Compound & Symmetry & Case & Method & Remark & Result \\
\hline
cubic Pd6BBi2 & Fm-3m & - & ML-r²SCAN, from the Fermi surface & - & mean plasma frequency 4.52 eV \\
amorphous TiO2–La2O3 (88.3 mol% TiO2, 11.7 mol% La2O3) & - & - & ML-r²SCAN+rVV10 & a learned potential made the glass & density 4.57 g/cm³ \\
trigonal MgRh8Sn2 & P-3m1 & - & ML-r²SCAN & - & estimated band gap 0.00 eV \\
triclinic SrSb7Pb7I7O15 & P-1 & - & ML-r²SCAN & - & shear modulus 10.8 GPa \\
ZnSi2O5 & P2/c & (101) surface & ML-r²SCAN & - & surface energy 0.94 J/m2 \\
P2Te2Se(0001) (R-3m) covered by SiC(110) (F-43m) & - & - & ML-r²SCAN+rVV10 & this method failed a lab check & work of separation 0.69 J/m² \\
Na(110) on a β-NaFeO2-type LiGaO2(100) substrate & - & - & ML-r²SCAN+rVV10 with HSE06 band edges & - & electron barrier 0.89 eV \\
amorphous Ta69Ba20Si11 oxide & - & - & ML-r²SCAN & a learned potential made the glass & static dielectric constant 15.5 \\
In0.6875Ga0.3125P/In0.625Ga0.375P on In0.49Ga0.51As(001) & - & - & ML-HSE06+SOC & this method failed a lab check & electron barrier from the first layer into the second 0.03 eV \\
rhombohedral MgCdHf2O6 & R3 & - & ML-r²SCAN & - & electronic permittivity by r2SCAN 4.10 \\
CaY4Bi5 & Immm & - & ML-PBEsol+SOC & - & phonon-limited resistivity at 300 K 36.2 μΩ cm \\
tetragonal Ba2Ca2Bi2Se & I4/mmm & - & ML-r²SCAN+rVV10 & - & shear modulus 21.7 GPa \\
Li6MgAl2 & Pnnm & - & ML-r²SCAN & - & estimated band gap 0.00 eV \\
bilayer Al2S3 & - & - & ML-r²SCAN+rVV10 & this method failed a lab check & work of separation 0.322 J/m² \\
crystalline ScRhN2 on amorphous ZrO2 with 4.5 O/nm² between them & - & - & ML-r²SCAN & a learned potential made the glass; this method failed a lab check & effective work function 4.52 eV \\
amorphous Ga8Ge14Se78 (at.%) & - & - & ML-r²SCAN+D3 & a learned potential made the glass & formation energy -0.15 eV/atom \\
SrGa2As2 & P2/m & (30-1) surface & an ML model of the study of adsorption in HSE06 (starting from r²SCAN+rVV10's structures) & - & adsorption energy of S by HSE06 -0.64 eV \\
interface of Cd0.625Zn0.375S with AlAs on InP(001) & - & - & ML-HSE06+SOC & this method failed a lab check & hole barrier from the first layer into the second -1.01 eV \\
monoclinic BiSb7Te12 & C2/m & - & ML-r²SCAN & - & shear modulus 15.3 GPa \\
trigonal CsLi2Ho(TaO4)2 & P-3m1 & Li on the Cs site, growth conditions giving the lowest defect formation energy & ML-r²SCAN with HSE06 band edges & further charges may be stable & formation energy with Fermi level in mid gap 1.23 eV \\
monoclinic SiB2O5 & C2 & O self-interstitial & ML-r²SCAN with HSE06 band edges & further charges may be stable & transition level above valence band (+1/0) 1.25 eV \\
orthorhombic Sc9Zr4Al11 & Cmmm & (010) slab & ML-r²SCAN & - & work function 3.56 eV \\
Cr(110) on a Ti-ended 211 MAX-type Ti2SC(0001) substrate & - & - & ML-r²SCAN+rVV10 & this method failed a lab check & work of separation 4.31 J/m² \\
La5CuS8 & I-4 & La migration by the vacancy mechanism, charge: 1, path: the easiest & ML-HSE06 on a learned potential's paths & - & migration barrier 1.49 eV \\